{"formula": "InₓGa₁₋ₓSb (x = 0.5)/Hg₀.₅Zn₀.₅S₀.₃₁₂₅Se₀.₆₈₇₅, (001) orientation, at the in-plane lattice constant of GaSb", "xc": "ML-HSE06 + spin-orbit coupling", "remark": "this method failed a lab check", "CBO (Hg₀.₅Zn₀.₅S₀.₃₁₂₅Se₀.₆₈₇₅ − In₀.₅Ga₀.₅Sb) [eV]": -0.7}
{"formula": "GaSiCN", "sg": "R3m", "xc": "ML-DFT (r2SCAN)", "ε_inf": 5.9}
{"formula": "SnNb₆Ti₂", "sg": "C2/m", "xc": "ML-r²SCAN, from the Fermi surface", "average plasma frequency [eV]": 3.0}
{"formula": "Bi₂CoMn₆", "sg": "P6̄2m", "xc": "ML-DFT (r2SCAN)", "incompressibility [GPa]": 67}
{"formula": "amorphous Cu65Ge17P11Hf7 oxide", "xc": "ML-r²SCAN+rVV10", "remark": "a learned potential made the glass", "mass density ρ_m [g/cm³]": 5.3}
{"formula": "ordered In₀.₅Ga₀.₅O", "sg": "P1̄", "xc": "ML-DFT (r2SCAN)", "heat of formation [eV atom⁻¹]": -1.6}
{"formula": "CsH₄NiF₃", "sg": "Pnma", "xc": "ML-r²SCAN+U", "shear modulus G [GPa]": 11}
{"formula": "TaSr₂N₃", "sg": "C2/c", "case": "oxygen at the nitrogen position", "xc": "ML-hybrid DFT (HSE06)", "remark": "further charges may be stable", "charge-state transition level (+/0) referenced to the VBM [eV]": 2.9}
{"formula": "(SiO₂)₀.₇₂₈(TeO₂)₀.₁₈₅(Nb₂O₅)₀.₀₈₇ glass", "xc": "ML-r²SCAN+rVV10", "remark": "a learned potential made the glass", "formation energy per atom (E_form) [eV atom⁻¹]": -2.6}
{"formula": "ZnNb₉Ti₃Ta₅C₄", "sg": "P4/mmm", "xc": "ML-DFT (r2SCAN)", "shear modulus G [GPa]": 73}
{"formula": "SrMg3Sc5O9", "sg": "P-3m1", "xc": "ML-DFT (r2SCAN)", "remark": "without LO-TO splitting", "ω_max(Γ) [cm-1]": 594}
{"formula": "Pt₃Zn/β-Ga₂O₃ (001) contact", "xc": "ML-r²SCAN with HSE06 band edges", "remark": "this method failed a lab check", "Φ_Bn [eV]": 1.3}
{"formula": "MnAuSb", "sg": "F-43m", "xc": "ML-DFT (r2SCAN)", "predicted energy gap [eV]": 0.0}
{"formula": "NbMnTl₆S₈ (311)", "sg": "P4̄3m", "xc": "ML-DFT (r2SCAN)", "surface energy σ [J m-2]": 0.2}
{"formula": "Ir₃MoZr₄", "sg": "I4/mmm", "xc": "ML-DFT (r2SCAN)", "bulk resistivity at room temperature [μΩ·cm]": 19}
{"formula": "Ga₄B₆O₁₅", "sg": "R3", "case": "magnesium at the gallium position", "xc": "ML-r²SCAN with HSE06 band edges", "remark": "further charges may be stable", "charge-state transition level (+/0) referenced to the VBM [eV]": 0.6}
{"formula": "film of hexagonal GaN (101̄0) on KAuO₂ (001)", "xc": "ML-r²SCAN+rVV10 with HSE06 band edges", "VBO (GaN − KAuO₂) [eV]": -1.8}
{"formula": "Bi₃SSe₂", "sg": "P3̄m1", "xc": "ML-HSE06+D3", "predicted energy gap [eV]": 0.0}
{"formula": "GdAu3O6", "sg": "P-3m1", "case": "(01-12) surface, from the bulk band edges", "xc": "ML-DFT (r2SCAN)", "VBM depth below vacuum [eV]": 6.5}
{"formula": "TiAl (110) on Sb₂S₃ (101)", "xc": "ML-r²SCAN+rVV10 with HSE06 band edges", "remark": "this method failed a lab check", "Φ_Bn [eV]": 0.7}
{"formula": "Ag₂₇Te₄₀Se₃₃ glass (at.%)", "xc": "ML-r²SCAN+rVV10", "remark": "a learned potential made the glass", "formation energy per atom (E_form) [eV atom⁻¹]": 0.0}
{"formula": "N₂H₆Cl₂", "sg": "Pa3̄", "case": "chlorine vacancy defect", "xc": "ML-hybrid DFT (HSE06)", "remark": "further charges may be stable", "charge-state transition level (0/−) referenced to the VBM [eV]": 5.4}
{"formula": "Ti5NbC5", "sg": "C2/m", "xc": "ML-DFT (r2SCAN)", "heat of formation [eV atom⁻¹]": -0.9}
{"formula": "KGdCoO3", "sg": "I4/mmm", "xc": "ML-r²SCAN+U", "remark": "without LO-TO splitting", "ω_max(Γ) [cm-1]": 635}